Values estimated by a neural network for known or invented materials (not calculations)

ML-DFT-r2SCAN gives barium gallium nitride (Ba2GaN) (#62) a shear modulus of 16.0 GPa. ML-DFT-r2SCAN gives Yb2CO(22-1) surface (#15) a work function Φ of 2.92 eV. ML-DFT-r2SCAN predicts that intermetallic Fe2RuGa (#123) has a Drude plasma frequency of 4.22 eV. ML-DFT-HSE06 gives aluminium monoselenide(10-14) surface (#166) (from the bulk band edges) an E_vac − E_VBM of 5.64 eV.